# Learned estimates of DFT results for possibly hypothetical materials

[ML-r²SCAN+rVV10 with HSE06 band edges] Ca2Ge2As3P (space group C2), P vacancy (remark: further charges may be stable): (-1/0) charge transition level below the CBM = 0.93 eV